Estimates, from a fitted model

# ML-estimated bandgap [electron volts]; ML-estimated polycrystalline bulk modulus [gigapascals]; ML-estimated Debye temperature θ_D [K]
NdPr0.1Cr0.9O3 3.1, 189, 519
R-3 Dy0.46Ho0.54Br3 4.8, 16.7, 141
Pnma CsPbI2.6Br0.4 1.9, 13.0, 107
Li9O3N 4.0, 67, 794
EuFeCu2Se4 0.9, 53, 205
K6Ta2.3V1.7S22 1.7, 18.3, 202
MnBi2S2ICl3 1.7, 28.5, 169
Ga2Se0.38Te2.62 1.2, 34.6, 201
Al0.05Ga0.95As 1.5, 74, 343
K2Sc2SiSe6 1.9, 27.2, 208
Cd2ZnS3 2.7, 65, 249
Mo0.77W0.23S2 2.0, 55, 300
Imma AgScTiO4 2.9, 139, 421
PtSe 0.76, 104, 192
Co(GeP)3 0.9, 100, 467
KAgMo2O7 2.9, 37.1, 238